Estimates from a network trained on simulations for known or invented materials (not simulated directly).

## K4BaOs2O7 (Pbam)
ML-DFT (r2SCAN) results
directionally averaged lattice thermal conductivity κ<sub>l</sub> at 300 K for a monoisotopic composition (Peierls–Boltzmann equation, r2SCAN): 1.36 W m-1 K-1

## Co<sub>3</sub>AlO<sub>6</sub> (Cmc2<sub>1</sub>, orthorhombic), calculated at 300 K
ML-DFT (r2SCAN) results
monoisotopic lattice thermal conductivity: 9.8 W m-1 K-1